# Neural-network predictions for real and hypothetical materials

Q: What does ML-r²SCAN give for V3Ge2Sb3Rh in Pn-3m?
A: The density of states at the Fermi level is 0.453 per eV per atom.